Rough figures, taken from calculations and perturbed at random

wurtzite AlN in P63mc, Hf on Al's site next to Y on Al's site | approximate HSE06 | transition level below conduction band (+1/0) 1.2 eV
beta-Ga2O3, C on the O sublattice directly beside the C_O substitutional defect | approximate HSE06 | thermodynamic +1/-1 level above the valence band 2.86 eV
HfZrO4, Cr_int with charge 0, ordered ferroelectric, unpaired electrons: 2 | approximate r2SCAN (remark: If the spin changes on the way, to 4 unpaired electrons, the barrier in r2SCAN could be as low as 1.94 eV; If the spin changes on the way, to 4 unpaired electrons, the barrier in HSE06 could be as low as 1.79 eV) | rate-limiting migration barrier (along [1 0 0]) 3.01 eV
polar orthorhombic HfO2, Y on Hf's site next to Y on Hf's site | approximate HSE06 | binding energy (positive if they attract) (between neutral defects) 0.65 eV